Estimated by a model fitted to DFT

C-vacancy-assisted migration of C-site Ti in 4H-SiC (P6₃mc) (+2 charge state) was studied in ML-predicted DFT (r2SCAN), where its migration barrier equals 5.35 eV. Coᵢ-C_O in monoclinic HfO₂ was studied in estimated hybrid DFT (HSE06) (remark: shallow levels aren't counted), where its (8+/6+) defect level above the top of the valence band equals 1.55 eV. O-vacancy-assisted migration of O-site C in tetragonal ZrO₂ (P4₂/nmc) (neutral) was studied in ML-predicted DFT (r2SCAN), where its migration barrier equals 1.62 eV. Within ML-estimated hybrid DFT (HSE06), Naᵢ-Zr_Al in α-Al₂O₃ (R3̄c) is found to have an E_bind (energy released on pairing) for Zr_Al (q = -1) + Naᵢ (q = -1) ⇌ (Zr_Al–Naᵢ) (q = -2) of 1.48 eV. The Si self-interstitial next to a vanadium substitutional in diamond cubic Si (Fd3̄m) was studied in ML-hybrid DFT (HSE06), where its E_bind (energy released on pairing) for vanadium_Si (q = 0) + Siᵢ (q = +2) ⇌ (vanadium_Si–Siᵢ) (q = +2) equals 1.49 eV. Within ML-predicted DFT (r2SCAN), Mg migration by the vacancy mechanism in Ge (Fd-3m) (diamond-cubic, on Ge's site, paired with a vacancy of Ge, charge -4) is found to have a migration barrier of 1.49 eV. Within estimated hybrid DFT (HSE06), As on Si's site next to Hf on Si's site in beta-Si3N4 (P63/m) is found to have an E_bind (energy released on pairing) for As_Si (q = -1) + Hf_Si (q = -2) ⇌ (As_Si–Hf_Si) (q = -3) of 0.56 eV. Within estimated DFT (r2SCAN), migration of the Mo interstitial in rutile GeO₂ (P4₂/mnm) (+1 charge state) is found to have a migration barrier of 1.39 eV. Fe on Ga's site next to Te on N's site in wurtzite GaN (P63mc) was studied in ML-estimated hybrid DFT (HSE06), where its E_bind (energy released on pairing) for neutral defects equals 1.55 eV. Al on Ga's site next to N on O's site in beta-Ga2O3 (C2/m) was studied in ML-estimated hybrid DFT (HSE06) (remark: shallow levels aren't counted), where its (3+/2+) defect level above the top of the valence band equals 0.88 eV. Liᵢ-As_N in wurtzite AlN was studied in ML-hybrid DFT (HSE06), where its E_bind (energy released on pairing) for As_N (q = 0) + Liᵢ (q = -1) ⇌ (As_N–Liᵢ) (q = -1) equals 0.84 eV. Within surrogate hybrid DFT (HSE06), migration of the Au interstitial in ordered ferroelectric Hf₀.₅Zr₀.₅O₂ (Pc) (+1 charge state) is found to have a migration barrier of 1.38 eV.